Values estimated by a neural network (not calculations).

compound; symmetry; case; theory; remark; result
WMoSe2S2; P-6m2, hexagonal; Ni_W; ML-DFT-HSE06; further charges may be stable; transition level ε(0/−) measured down from the CBM 0.47 eV
intermetallic La6Co2Sn2Pd3; P-3m1, trigonal; -; ML-DFT-r2SCAN; -; best-axis ρλ 28.2 ×10⁻¹⁶ Ω m²
bismuth gallium osmium oxide BiGa2OsO8; Cmmm, orthorhombic; -; ML-DFT-r2SCAN; -; predicted SOC-corrected band gap 0.30 eV
Cs2NaGdPo4Ge; P-1, triclinic; -; ML-r2SCAN + SOC; -; energy separation of the spin-split valence bands 0.00 meV
TlBa2LaCu2O7; Pmm2; -; ML-r2SCAN shifted to the HSE06 gap; -; ideal PCE at 0.5 μm absorber thickness (direct transitions only) 9.3 %
IrCu8As4; I4/mmm; -; ML-DFT-r2SCAN; -; ε_2^inter(1.25 eV) 28.9
calcium hafnium sulfide Ca4HfS6; R-3c, rhombohedral; -; ML-r2SCAN+rVV10 and r2SCAN; -; integrated intensity of the strongest infrared absorption band 1472 km/mol
VP4 on InAlAs2(110); -; -; ML-r2SCAN with HSE06 band edges; this method failed a lab check; hole barrier height 0.83 eV
intermetallic In2Ca3Zn; Cmmm, orthorhombic; -; ML-DFT-r2SCAN; -; ε_2^inter(5 eV) 4.26
BaAlF5; P212121; -; ML-r2SCAN+U and HSE06; -; square of the maximum thickness-mode electromechanical coupling factor 0.07 %
Pnma Nb2C(201) on Pnma BaCu2S2(001); -; -; ML-r2SCAN+rVV10; -; smallest cross-interface atomic separation 2.01 Å
Ag2MgSiS4; Pmn21; interstitial H; ML-r2SCAN, against HSE06's band edges; -; distance of the deepest charge transition level from the closer band edge 1.17 eV
La5MgSi4Sn7Rh3; P-4m2, tetragonal; -; ML-DFT-r2SCAN; -; intensity reflection coefficient at 450 nm 49.1 %
Sc5Ir6Ge; Immm; -; ML-DFT-r2SCAN; -; average acoustic velocity 2.69 km/s
Cu3Po3TePd9O16; P-31m, trigonal; -; ML-DFT-r2SCAN; -; light transmittance τ_v of a 10 nm layer 42.8 %
Al2Cu2Zn; C2/m; -; ML-DFT-r2SCAN; -; ε_2^inter(1.5 eV) 26.2
barium yttrium gallium sulfide BaYGaS4; P21/m, monoclinic; -; ML-r2SCAN shifted to the HSE06 gap; -; static refractive index n(0) 2.31
sodium silver oxide Na4Ag2O; I4/mmm, tetragonal; -; ML-DFT-r2SCAN; -; best-axis ρλ 26.5 ×10⁻¹⁶ Ω m²
intermetallic Zn9Ga6Ir10; C2/m, monoclinic; -; ML-DFT-r2SCAN; -; minimum unscreened plasma energy over polarizations 2.81 eV
strontium hafnium vanadium oxide Sr3HfV2O9; C2, monoclinic; -; ML-r2SCAN+U and HSE06; -; largest longitudinal piezoelectric modulus d 10.8 pC/N
RbPaTe2Cl; P21/m, monoclinic; -; ML-r2SCAN+rVV10 shifted to the HSE06 gap; -; predicted blueshift of the absorption onset from the bandgap 0.141 eV
intermetallic MgZr2Pd9; P4/mmm, tetragonal; -; ML-DFT-r2SCAN; -; average interband contribution to Im(ε) in the 800–2500 nm range 13.6
yttrium molybdenum oxide YMo2O6; P-31m, trigonal; -; ML-DFT-r2SCAN; -; Weiss constant θ 360 K
Nb2Sc4Ge3O2; I4/mmm, tetragonal; -; ML-DFT-r2SCAN; -; CIELAB lightness L* 73.9
intermetallic Mg3Fe2CoNi3; Imm2, orthorhombic; -; ML-DFT-r2SCAN; -; Fermi-level spin polarization magnitude 38.0 %
cesium lithium scandium fluoride Cs2LiScF6; Fm-3m, cubic; -; ML-DFT-HSE06; -; predicted minimum direct band gap with spin-orbit coupling 8.90 eV
intermetallic Ti2Mn2Sn; Cmmm, orthorhombic; -; ML-DFT-r2SCAN; -; best-axis ρλ 8.7 ×10⁻¹⁶ Ω m²
In0.3125Ga0.6875As0.1875Sb0.8125/AlAs on InAs(001); -; -; ML-HSE06 + SOC; -; predicted band gap of the second layer 1.13 eV
rubidium lithium aluminum arsenide Rb2LiAlAs2; Ibam, orthorhombic; -; ML-r2SCAN shifted to the HSE06 gap + SOC; -; real part of the complex refractive index at 589 nm 2.95
ScRuAl11; C2/m; -; ML-DFT-r2SCAN; -; single-crystal elastic constant C12 65 GPa
intermetallic La2VPt4Sn3; P-4m2, tetragonal; -; ML-DFT-r2SCAN; -; d ln M/d ln V 0.96
lithium silver chloride Li2AgCl3; Imm2, orthorhombic; -; ML-r2SCAN shifted to the HSE06 gap; -; static refractive index n(0) 1.67